A fitted model's guesses for materials that may not exist (not calculations):

Compound & Symmetry & Case & Method & Remark & VBM depth below vacuum [eV] \\
\hline
Mn₂GaBiWO₉(0 0 1) surface & I4̄m2 & from the bulk band edges & ML-HSE06 hybrid DFT & - & 6.86 \\
sodium tetrachloroiodate(0 1 0) surface & C2/c & from the bulk band edges & ML-HSE06 hybrid DFT & - & 7.60 \\
Nd₇Gd₁₄Te₁₂S₆Cl₂₇(0 1 0) surface & P2/c & from the bulk band edges & ML-HSE06 hybrid DFT & 4f levels left out & 5.46 \\
Y₃SmN₄(1 2 1) surface & P2/c & from the bulk band edges & ML-HSE06 hybrid DFT & 4f levels left out & 3.69 \\
RhOF(1 0 1) surface & P4/nmm & from the bulk band edges & ML-r2SCAN meta-GGA & - & 6.50 \\
ordered AgBr₀.₅Cl₀.₅(1 0 1̄) surface & P1 & from the bulk band edges & ML-HSE06 hybrid DFT & - & 6.77 \\
KNaCu₆S₄(011̄2) surface & P3̄m1 & from the bulk band edges & ML-HSE06 hybrid DFT & - & 4.94 \\
CsTl₂AsO₄(0 1 0) surface & Pnma & from the bulk band edges & ML-HSE06 hybrid DFT & - & 5.45 \\
olivine-type CaCoGeO₄(1 2 0) surface & - & from the bulk band edges & ML-r²SCAN+U & - & 5.96 \\
zinc hexafluorotitanate(0001) surface & R3̄ & from the bulk band edges & ML-r2SCAN meta-GGA & - & 10.78 \\
Na₂PaS₃(1 1 1) surface & C2/m & from the bulk band edges & ML-HSE06 hybrid DFT & - & 4.26 \\
selenium(112̄0) surface & R3̄ & from the bulk band edges & ML-r²SCAN+rVV10 & - & 5.28 \\
K2Te2O5 & C2/c & (100) surface, from the bulk band edges & ML-r2SCAN meta-GGA & - & 4.98 \\
C₁₂H₃₀Cl₂N₂NiO₆(0 1 1̄) surface & P1̄ & from the bulk band edges & ML-r²SCAN+U & - & 5.43 \\
Sr2AlGeAs & P21/m & (001) surface, from the bulk band edges & ML-HSE06 hybrid DFT & - & 2.32 \\
gallium fluoride(0 0 1) surface & Cmcm & from the bulk band edges & ML-r2SCAN meta-GGA & - & 11.62 \\
Ag2Be17S18 & P-421m & (100) surface, from the bulk band edges & ML-r²SCAN+rVV10 & - & 5.43 \\
InKS₂(0 0 1) surface & Immm & from the bulk band edges & ML-HSE06 hybrid DFT & - & 4.18 \\
indium fluoride(1 0 1) surface & Pnma & from the bulk band edges & ML-HSE06 hybrid DFT & - & 11.90 \\
Mg₃MnN₃(101̄0) surface & P6₃/mmc & from the bulk band edges & ML-r2SCAN meta-GGA & - & 3.60 \\
Si₂(SO₄)(SeO₃)₂(3 1 0) surface & C2/c & from the bulk band edges & ML-HSE06 hybrid DFT & - & 8.80 \\
KCr₃O₈(1 1 2) surface & C2/m & from the bulk band edges & ML-HSE06 hybrid DFT & - & 8.27 \\
Sr3Al2P4 & C2/c & (110) surface, from the bulk band edges & ML-r²SCAN+rVV10 & - & 3.69 \\
BiMnS(PS4) & P21/c & (10-2) surface, from the bulk band edges & ML-r²SCAN+U & - & 5.79 \\